Surrogate-model predictions

When the TaN (10−10) (tungsten carbide structure)–Cu (001) interface is calculated with ML-estimated r2SCAN+rVV10 (remark: this method has passed no lab check, and failed one on pairs that react), the interface separation energy is 2.13 J/m2. When TaN (10-11) [P-62m]/LiBr (110) is calculated with ML-estimated r2SCAN+rVV10 (remark: this method failed a lab check: work of separation), the work of separation per unit area is 1.07 J/m2. We ran ML-estimated r2SCAN+rVV10 on BaAg2 (112)/Nb3B2 (100) and found that its work of separation per unit area is 1.99 J/m2. When PtTe (0001)/CoB (001) is calculated with ML-estimated r2SCAN+rVV10, the work of separation per unit area is 1.64 J/m2.